Estimated by a model fitted to DFT

estimated HSE06 hybrid DFT predicts that the F–O complex (F_O–O_Al) in corundum (aluminium oxide) (remark: shallow levels aren't counted) has an ε(3+/2+) − Ev of 0.66 eV.